Machine-learning estimates, not calculations

Within surrogate r2SCAN+rVV10, P4/mmm TiAl(110) on Pm-3m ScPd3(100) is found to have a work of separation of 4.75 J/m².
Fm-3m HgF2(110) on Pn-3m SiC2N4(110) was studied in surrogate r2SCAN+rVV10, where its work of separation equals 0.23 J/m².
Within surrogate r2SCAN+rVV10, Co₂FeAl(110)/AlInAs₂(001) [zincblende (100)] (remark: this method failed a lab check: work of separation) is found to have a work of separation of 1.82 J/m².
Within surrogate r2SCAN+rVV10, platinum silicide (011)/SrMg₂N₂(10-11) (remark: this method failed a lab check: work of separation) is found to have a work of separation of 2.11 J/m².
Within surrogate r2SCAN+rVV10, scandium fluoride (110)/bismuth oxytelluride (103) is found to have a work of separation of 0.55 J/m².
V₃B₄(001)/B₁₃C₂(01-15) was studied in surrogate r2SCAN+rVV10, where its work of separation equals 4.58 J/m².
Within surrogate r2SCAN+rVV10, Ti₅Si₄(100)/palladium thiophosphate (0001) (remark: this method failed a lab check: work of separation) is found to have a work of separation of 1.78 J/m².
Within surrogate r2SCAN+rVV10, Pt₂B(0001)/CaAg(001) is found to have a work of separation of 2.92 J/m².
titanium(10-10)/LiPd(10-11) was studied in surrogate r2SCAN+rVV10, where its work of separation equals 3.19 J/m².
CuAu(101) in contact with germanium dioxide (100) (rutile structure) was studied in surrogate r2SCAN+rVV10 (remark: this method failed a lab check: a work of adhesion's change between two substrates), where its work of separation equals 0.62 J/m².
Fm-3m CaS(100) on R-3m TlErS2(0001) was studied in surrogate r2SCAN+rVV10, where its work of separation equals 0.22 J/m².
P63/mcm Sc5Si3(0001) on Fm-3m CoSi2(111) was studied in surrogate r2SCAN+rVV10, where its work of separation equals 3.27 J/m².
titanium monosilicide (210)/TmIn₃(100) was studied in surrogate r2SCAN+rVV10, where its work of separation equals 2.04 J/m².
TiW(100) [bcc (100)]/cubic zinc sulfide (110) was studied in surrogate r2SCAN+rVV10 (remark: this method failed a lab check: work of separation), where its work of separation equals 2.12 J/m².
tetraindium tritelluride (010)/cadmium telluride (110) was studied in surrogate r2SCAN+rVV10, where its work of separation equals 0.29 J/m².
P63mc GaN(0001)A on P63/mmc GaSe(0001) was studied in surrogate r2SCAN+rVV10, where its work of separation equals 0.6 J/m².
I4/mmm WSi2(110) on I4/mmm ZrH2(101) was studied in surrogate r2SCAN+rVV10, where its work of separation equals 2.92 J/m².
Within surrogate r2SCAN+rVV10, indium phosphate (011)/barium selenide (100) is found to have a work of separation of 0.86 J/m².
Within surrogate r2SCAN+rVV10, ruthenium dioxide (100)/calcium cyanamide (01-12) (remark: this method failed a lab check: work of separation) is found to have a work of separation of 0.87 J/m².
Within surrogate r2SCAN+rVV10, tin(101)/calcium(111) is found to have a work of separation of 1.8 J/m².
Within surrogate r2SCAN+rVV10, Sc₅Ge₃(0001)/digallium pentatelluride (100) (remark: this method failed a lab check: work of separation) is found to have a work of separation of 2.51 J/m².
Fm-3m ErSb(100) on Im-3m Cs(110) was studied in surrogate r2SCAN+rVV10, where its work of separation equals 0.57 J/m².
palladium monosilicide (101)/CuAu₃(110) was studied in surrogate r2SCAN+rVV10, where its work of separation equals 2.41 J/m².
beryllium telluride (110)/copper germanium selenide (010) was studied in surrogate r2SCAN+rVV10, where its work of separation equals 1.2 J/m².